Rb₃CaF₆ (space group C2/c) / ML-r2SCAN+U+rVV10 / transverse acoustic velocity: 1.91 km s⁻¹
Sr₃MnCe₂O₉ (space group P-3m1) / ML-r2SCAN+U / transverse acoustic velocity: 3.36 km s⁻¹
Nb₁₀Mo₉P₉Ru₈N₃ (space group Pm) / ML-r2SCAN / transverse acoustic velocity: 3.70 km s⁻¹
CaCu₃N₂ (space group C2/m) / ML-r2SCAN / transverse acoustic velocity: 2.78 km s⁻¹
Ba2CaCrO6 (space group Fm-3m) / ML-r2SCAN / transverse acoustic velocity: 3.40 km s⁻¹
BaPdMn3 (space group I4mm) / ML-r2SCAN / transverse acoustic velocity: 1.93 km s⁻¹
CdZnSn₂Sb₄ (space group I-4) / ML-r2SCAN+rVV10 / transverse acoustic velocity: 2.01 km s⁻¹
Pt₂GaAs (space group P2₁/m) / ML-r2SCAN / transverse acoustic velocity: 1.87 km s⁻¹